AlNO2Zn2 (Cmc21, #36), at 300 kelvin by ML-DFT-r2SCAN -> c-axis phonon thermal conductivity k_ph 30.8 W/m-K
FO6RuSb (P-31c, #163), at 300 kelvin by ML-r2SCAN+U -> c-axis phonon thermal conductivity k_ph 4.0 W/m-K
F16La3YZn2 (P-6m2, #187), at 300 kelvin by ML-DFT-r2SCAN -> c-axis phonon thermal conductivity k_ph 1.54 W/m-K
Ag2MnSe2SiTe2 (Fmm2, #42), at 300 kelvin by ML-r2SCAN+rVV10 -> c-axis phonon thermal conductivity k_ph 0.40 W/m-K
BLa3N2O3 (Pnma, #62), at 300 kelvin by ML-DFT-r2SCAN -> c-axis phonon thermal conductivity k_ph 2.47 W/m-K
HfMoO4 (C2/m), at 300 K by ML-r2SCAN+U -> c-axis phonon thermal conductivity k_ph 29.3 W/m-K
Bi2GdLuO2S4 (P4/nmm, #129), at 300 kelvin by ML-r2SCAN+rVV10 -> c-axis phonon thermal conductivity k_ph 0.84 W/m-K
LiDySiO4 (Pnma), at 300 K by ML-DFT-r2SCAN -> c-axis phonon thermal conductivity k_ph 2.52 W/m-K
BaCa2Se4Sn (P2/m, #10), at 300 kelvin by ML-r2SCAN+rVV10 -> c-axis phonon thermal conductivity k_ph 1.32 W/m-K
KLiO (Pnma, #62), at 300 kelvin by ML-DFT-r2SCAN -> c-axis phonon thermal conductivity k_ph 1.63 W/m-K
Mg4BiAsO (I4mm), at 300 K by ML-r2SCAN+rVV10 -> c-axis phonon thermal conductivity k_ph 2.53 W/m-K
O6Ti2V (P42/mnm, #136), at 300 kelvin by ML-r2SCAN+U -> c-axis phonon thermal conductivity k_ph 5.2 W/m-K
BaCaS2 (Pmmn, #59), at 300 kelvin by ML-r2SCAN+rVV10 -> c-axis phonon thermal conductivity k_ph 4.1 W/m-K
PbCa2GeSe4 (P-1), at 300 K by ML-r2SCAN+rVV10 -> c-axis phonon thermal conductivity k_ph 1.06 W/m-K
Cr2MnO6Ti (P2/m, #10), at 300 kelvin by ML-r2SCAN+U -> c-axis phonon thermal conductivity k_ph 11.8 W/m-K
CdH4K2 (I4/mmm, #139), at 300 kelvin by ML-DFT-r2SCAN -> c-axis phonon thermal conductivity k_ph 2.42 W/m-K
Cu4H10Sr (Pnma, #62), at 300 kelvin by ML-DFT-r2SCAN -> c-axis phonon thermal conductivity k_ph 2.12 W/m-K
IrO12Ti3Zn4 (Cmc21, #36), at 300 kelvin by ML-r2SCAN+U -> c-axis phonon thermal conductivity k_ph 3.48 W/m-K
Na2Se2O7 (C2221), at 300 K by ML-DFT-r2SCAN -> c-axis phonon thermal conductivity k_ph 0.75 W/m-K
B3LaNO12P3 (P21/c, #14), at 300 kelvin by ML-DFT-r2SCAN -> c-axis phonon thermal conductivity k_ph 4.1 W/m-K
S3SrV (Cc, #9), at 300 kelvin by ML-DFT-r2SCAN -> c-axis phonon thermal conductivity k_ph 1.26 W/m-K
Al2BaO24P6Sb2 (P21/c, #14), at 300 kelvin by ML-r2SCAN+U -> c-axis phonon thermal conductivity k_ph 2.22 W/m-K
GeSb2 (Pbam, #55), at 300 kelvin by ML-r2SCAN+rVV10 -> c-axis phonon thermal conductivity k_ph 7.5 W/m-K
Hg8Mn3O11 (R-3m, #166), at 300 kelvin by ML-r2SCAN+U -> c-axis phonon thermal conductivity k_ph 1.72 W/m-K
AsLiMg (Pnma, #62), at 300 kelvin by ML-DFT-r2SCAN -> c-axis phonon thermal conductivity k_ph 4.2 W/m-K
CdHgP2 (P-4m2, #115), at 300 kelvin by ML-r2SCAN+rVV10 -> c-axis phonon thermal conductivity k_ph 1.01 W/m-K
Rb2S2 (P-62m, #189), at 300 kelvin by ML-r2SCAN+rVV10 -> c-axis phonon thermal conductivity k_ph 1.14 W/m-K
BaSrTi2O6 (P63/mmc), at 300 K by ML-r2SCAN+U -> c-axis phonon thermal conductivity k_ph 2.63 W/m-K
AuMnO3 (P21/m, #11), at 300 kelvin by ML-r2SCAN+U -> c-axis phonon thermal conductivity k_ph 17.1 W/m-K
CdGeN2 (Pna21), at 300 K by ML-DFT-r2SCAN -> c-axis phonon thermal conductivity k_ph 25.6 W/m-K
Nb7O31Sm7Y2 (Cm, #8), at 300 kelvin by ML-DFT-r2SCAN -> c-axis phonon thermal conductivity k_ph 2.53 W/m-K